# A fitted model's guesses for real and hypothetical materials (not first-principles results)

amorphous Ga₀.₆Y₀.₄O₁.₅/Si interface by ML-r²SCAN with hybrid band edges (remark: a learned potential made the glass; this method failed a lab check) -> CBO (Ga₀.₆Y₀.₄O₁.₅ minus Si) 0.45 eV